# Estimates from a network trained on simulations for materials that may not exist (not first-principles results)

With ML-r2SCAN+U, of the electrons alone, at long wavelengths, we obtain for LiRa4IrTe2O12 in P4/mmm a refractive index anisotropy (Δn) of 0.05. Calculations on Rb6C2O7 in P2_1/c with ML-r²SCAN yield a refractive index anisotropy (Δn) of 0.03. With ML-r2SCAN+U and PBEsol+U, we obtain for CuCoV4O12 in P1 a refractive index anisotropy (Δn) of 0.16. With ML-r²SCAN, we obtain for KRbAlF5 in Cc a refractive index anisotropy (Δn) of 0.00. Calculations on Sr3Cd2PtSe4S2 in Pmc2_1 with ML-HSE06 yield a refractive index anisotropy (Δn) of 0.27. Calculations on Gd4Zr3O12 in P1 with ML-r²SCAN yield a refractive index anisotropy (Δn) of 0.04. With ML-r2SCAN, of the electrons alone, at long wavelengths, we obtain for TaO(NbO4) in P2_12_12_1 a refractive index anisotropy (Δn) of 0.08. With ML-r²SCAN, we obtain for Sc3AsSe6 in F222 a refractive index anisotropy (Δn) of 0.29. Calculations on Er3Ti2PbIO10 in Pnma with ML-HSE06, of the electrons alone, at long wavelengths yield a refractive index anisotropy (Δn) of 0.05. Calculations on SrMg2Si2O7 in C2/c with ML-r²SCAN yield a refractive index anisotropy (Δn) of 0.02. With ML-HSE06, we obtain for Ba2(NO3)(OH)3 in P-62m a refractive index anisotropy (Δn) of 0.06. Calculations on ordered Mg0.125Zn0.875O in P3m1 with ML-r²SCAN yield a refractive index anisotropy (Δn) of 0.01. Calculations on Si(SeO4)2 in C2/c with ML-HSE06 yield a refractive index anisotropy (Δn) of 0.15. With ML-HSE06, we obtain for Na4ZnI6 in P4/mnc a refractive index anisotropy (Δn) of 0.02. With ML-HSE06, we obtain for TaBiO4 in Pnna a refractive index anisotropy (Δn) of 0.08. Calculations on Ho6TiO8(PO4)2 in C2 with ML-r²SCAN yield a refractive index anisotropy (Δn) of 0.05. Calculations on Sr2Ag3TaO6 in Cmce with ML-r²SCAN yield a refractive index anisotropy (Δn) of 0.07. With ML-r2SCANh, of the electrons alone, at long wavelengths, we obtain for BaSm2O4 in Pnma a refractive index anisotropy (Δn) of 0.03. Calculations on SrAgAcSe3 in P21/m with ML-r²SCAN yield a refractive index anisotropy (Δn) of 0.10. With ML-r2SCAN and HSE06, we obtain for IrTa(AsO4)3 in P1 a refractive index anisotropy (Δn) of 0.08. Calculations on MgTaO3F in P-1 with ML-r2SCAN and HSE06 yield a refractive index anisotropy (Δn) of 0.11. With ML-HSE06, we obtain for LaCeSc10Zn2O20 in P-3m1 a refractive index anisotropy (Δn) of 0.02. Calculations on GeP2S6 in R3 with ML-HSE06 yield a refractive index anisotropy (Δn) of 0.61. Calculations on ScAlMoO6 in P-31c with ML-HSE06 yield a refractive index anisotropy (Δn) of 0.12. Calculations on PbSbAgSe3 in Cmcm with ML-HSE06 yield a refractive index anisotropy (Δn) of 0.54. With ML-r²SCAN, we obtain for CeOF in P4/nmm a refractive index anisotropy (Δn) of 0.08. With ML-r2SCAN+U and HSE06, we obtain for KMnF3 in Pm-3m a refractive index anisotropy (Δn) of 0.00. With ML-HSE06, we obtain for CaMnCu5NiF14 in P1 a refractive index anisotropy (Δn) of 0.42. With ML-r2SCANh, of the electrons alone, at long wavelengths, we obtain for Zr2PoO6 in Pbcn a refractive index anisotropy (Δn) of 0.07. With ML-HSE06, we obtain for AlCr5Ag2GeS11 in Cmcm a refractive index anisotropy (Δn) of 0.05. With ML-HSE06, on the structure from r2SCAN+U, of the electrons alone, at long wavelengths, we obtain for Sr2VO4Br in Imm2 a refractive index anisotropy (Δn) of 0.06. With ML-r²SCAN, we obtain for Lu4Zr3O12 in P1 a refractive index anisotropy (Δn) of 0.04.